Surrogate-model predictions for known or invented materials (not simulated directly)

amorphous Co43Fe33B18Sc6 by ML-r2SCAN meta-GGA (remark: a learned potential made the glass; the modulus is about 15% above a fully relaxed glass's) -> modulus of elasticity in tension 161 GPa
Al3RhNb2 (P6_3/mmc, hexagonal) by ML-r2SCAN, from the Fermi surface -> mean intraband plasma frequency 3.16 eV
cubic C(111)/tetragonal ScVO4(100) heterojunction by ML-r2SCAN+rVV10 with HSE06 band edges -> VBM of the film relative to the substrate 1.80 eV
Ru4Rh6La (Amm2, orthorhombic) by ML-r2SCAN meta-GGA -> electron-phonon resistivity at 300 K 53 μΩ·cm